Estimates, from a fitted model

For each compound: ML-estimated fundamental band gap [eV]; ML-estimated enthalpy of formation [eV/atom]; ML-estimated thermal conductivity [W/(m K)]
SmZn<sub>3</sub>P<sub>3</sub>, 0.59, -0.75, 3.22
Pr<sub>5.97</sub>La<sub>0.03</sub>Br<sub>10</sub>Ru, 0.70, -1.9, 0.62
SrLa2Sb2O11, 4.0, -2.6, 2.10
LiNiN, 0.9, -0.27, 18.0
NaH4C3As3O4, 3.7, -0.59, 1.87
CrCoTeO<sub>6</sub>, 1.7, -1.5, 6.3
GaCu<sub>0.96</sub>Ag<sub>0.04</sub>Te<sub>2</sub>, 1.3, -0.35, 4.67
RbSb(PO<sub>4</sub>)<sub>2</sub>, 4.6, -2.3, 3.46
AgLiZnS<sub>2</sub>, 2.6, -0.9, 1.12
Al0.05Ga0.95N, 3.4, -0.77, 48.3
As<sub>2</sub>Te<sub>1.5</sub>S<sub>1.5</sub>, 1.2, -0.11, 1.00
ZnB1.9In0.1O4, 6.0, -2.5, 10.5
Ba<sub>6</sub>Tb<sub>3</sub>V<sub>4</sub>P<sub>3</sub>O<sub>28</sub>, 3.3, -3.2, 1.58
triclinic K<sub>2</sub>TlSbS<sub>4</sub> [P-1], 2.2, -0.78, 0.70
Cs<sub>3</sub>Li<sub>6</sub>NiH<sub>9</sub>Se<sub>10</sub>, 2.0, -0.76, 0.92
Ba<sub>3</sub>Bi<sub>2</sub>TeSe<sub>9</sub>, 1.1, -1.1, 0.427
B4Ge3O12, 5.7, -2.3, 9.0
Al<sub>0.49</sub>FeGa<sub>2.51</sub>, 0.35, -0.23, 4.00
tetragonal NaGaSeTe [I-42d], 2.3, -0.8, 1.40
O<sub>5</sub>Cl<sub>4</sub>, 3.8, -0.07, 1.98
Gd<sub>0.12</sub>La<sub>0.88</sub>VO<sub>4</sub>, 3.5, -3.2, 3.97
Zn<sub>1.1</sub>Ga<sub>1.692</sub>Al<sub>0.108</sub>Ge<sub>0.1</sub>O<sub>4</sub>, 4.6, -2.2, 7.1
Li<sub>4</sub>Eu<sub>3</sub>Zn<sub>3</sub>Ge<sub>3</sub>S<sub>14</sub>, 2.6, -1.3, 1.56
SrSiAg<sub>2</sub>Se<sub>4</sub>, 1.6, -0.9, 0.499
K<sub>8</sub>P<sub>6</sub>O<sub>19</sub>, 7.4, -2.6, 1.78
Cu<sub>1.35</sub>Tl<sub>0.45</sub>S, 1.0, -0.27, 1.90
TbAs<sub>2</sub>BiO<sub>8</sub>, 3.7, -2.0, 2.12
Na<sub>0.6</sub>K<sub>0.4</sub>Br, 6.9, -1.9, 1.78
In0.01Al0.99Sb, 1.7, -0.25, 29.7
LiGa3SnS4, 2.2, -0.9, 1.83
Sr<sub>0.47</sub>Lu<sub>0.53</sub>H<sub>6</sub>C<sub>9</sub>O<sub>7</sub>, 4.0, -0.78, 2.69
Mn<sub>2</sub>O<sub>4</sub>Pb<sub>2</sub>Si, 2.0, -1.8, 3.37